- Tl2ZnB2O5 (C2, monoclinic): ML-r2SCAN shifted to the HSE06 gap predicted energy difference ΔE (absorption onset minus band gap) 0.243 eV
- BaZn10Ga8O23 (C2/c, monoclinic): ML-r2SCAN shifted to the HSE06 gap predicted energy difference ΔE (absorption onset minus band gap) 0.044 eV
- C12H12Br2N2Ge (C2/c, monoclinic): ML-r2SCAN+rVV10 shifted to the HSE06 gap predicted energy difference ΔE (absorption onset minus band gap) 0.068 eV
- Ra12Ga4Ir2O15 (Pnn2): ML-r2SCAN shifted to the HSE06 gap predicted energy difference ΔE (absorption onset minus band gap) 0.178 eV
- K3Ba5Sr3Sb7 (P63/mmc): ML-r2SCAN+rVV10 shifted to the HSE06 gap predicted energy difference ΔE (absorption onset minus band gap) 0.490 eV
- Ag3MnS2 (I41/a, tetragonal): ML-r2SCAN shifted to the HSE06 gap predicted energy difference ΔE (absorption onset minus band gap) 0.197 eV
- Ca3SO3 (P21): ML-r2SCAN shifted to the HSE06 gap predicted energy difference ΔE (absorption onset minus band gap) 0.175 eV
- Hf3MoN6 (P-62m, hexagonal): ML-r2SCAN shifted to the HSE06 gap predicted energy difference ΔE (absorption onset minus band gap) 0.447 eV
- CsInNpCl6 (P312, trigonal): ML-r2SCAN+rVV10 shifted to the HSE06 gap predicted energy difference ΔE (absorption onset minus band gap) 0.080 eV
- RbKHgBr4 (P21/m): ML-r2SCAN shifted to the HSE06 gap+SOC predicted energy difference ΔE (absorption onset minus band gap) 0.079 eV
- Ca6Ta4Bi6Se3O34 (Cm, monoclinic): ML-r2SCAN shifted to the HSE06 gap predicted energy difference ΔE (absorption onset minus band gap) 0.547 eV
- KSnCl2F (P21/m, monoclinic): ML-r2SCAN+rVV10 shifted to the HSE06 gap predicted energy difference ΔE (absorption onset minus band gap) 0.212 eV
- Mg3La3(BO3)5 (P63mc, hexagonal): ML-r2SCAN shifted to the HSE06 gap predicted energy difference ΔE (absorption onset minus band gap) 0.192 eV
- BaV2F12 (P-4m2, tetragonal): ML-r2SCAN+rVV10 shifted to the HSE06 gap predicted energy difference ΔE (absorption onset minus band gap) 0.067 eV
- AgMnF6 (C2/m, monoclinic): ML-r2SCAN shifted to the HSE06 gap predicted energy difference ΔE (absorption onset minus band gap) 0.172 eV
- LiSr2Zn(Al2O5)(AlO3) (P21/c): ML-r2SCAN shifted to the HSE06 gap predicted energy difference ΔE (absorption onset minus band gap) 0.311 eV
- CsRb2H3 (P-3m1, trigonal): ML-r2SCAN+rVV10 shifted to the HSE06 gap predicted energy difference ΔE (absorption onset minus band gap) 0.040 eV
- K2NiCl2F4 (C2/m, monoclinic): ML-r2SCAN+U shifted to the HSE06 gap predicted energy difference ΔE (absorption onset minus band gap) 0.363 eV
- Sr3BiIrO6 (R-3c, rhombohedral): ML-r2SCAN shifted to the HSE06 gap predicted energy difference ΔE (absorption onset minus band gap) 0.131 eV
- Ca2Zn6HgTe7Se2 (Cc): ML-r2SCAN+rVV10 shifted to the HSE06 gap predicted energy difference ΔE (absorption onset minus band gap) 0.124 eV
- C11H13BrO3S (P1, triclinic): ML-r2SCAN+rVV10 shifted to the HSE06 gap predicted energy difference ΔE (absorption onset minus band gap) 0.064 eV
- KSnPSe4 (P21/m, monoclinic): ML-r2SCAN+rVV10 shifted to the HSE06 gap predicted energy difference ΔE (absorption onset minus band gap) 0.304 eV
- Gd2H2FCl3 (P3m1, trigonal): ML-r2SCAN+rVV10 shifted to the HSE06 gap predicted energy difference ΔE (absorption onset minus band gap) 0.082 eV
- CsNa2TlHfO4 (Ima2, orthorhombic): ML-r2SCAN+rVV10 shifted to the HSE06 gap predicted energy difference ΔE (absorption onset minus band gap) 0.166 eV
- CdHgAs2I2 (Ama2, orthorhombic): ML-r2SCAN+rVV10 shifted to the HSE06 gap predicted energy difference ΔE (absorption onset minus band gap) 0.221 eV
- ZrClTeBr2 (P-1, triclinic): ML-r2SCAN+rVV10 shifted to the HSE06 gap predicted energy difference ΔE (absorption onset minus band gap) 0.225 eV
- Zn4EuS5 (P3m1, trigonal): ML-r2SCAN shifted to the HSE06 gap predicted energy difference ΔE (absorption onset minus band gap) 0.197 eV
- P17H22N2O2 (P1, triclinic): ML-r2SCAN+rVV10 shifted to the HSE06 gap predicted energy difference ΔE (absorption onset minus band gap) 0.088 eV
- Bi2CaZrO6 (R3): ML-r2SCAN shifted to the HSE06 gap predicted energy difference ΔE (absorption onset minus band gap) 0.102 eV
- Rb2TlInF6 (R-3, rhombohedral): ML-r2SCAN shifted to the HSE06 gap predicted energy difference ΔE (absorption onset minus band gap) 0.316 eV
- Be9ZnSn10As19P (P21/c, monoclinic): ML-r2SCAN shifted to the HSE06 gap predicted energy difference ΔE (absorption onset minus band gap) 0.315 eV
- AgIF4 (Cc): ML-r2SCAN+rVV10 shifted to the HSE06 gap predicted energy difference ΔE (absorption onset minus band gap) 0.181 eV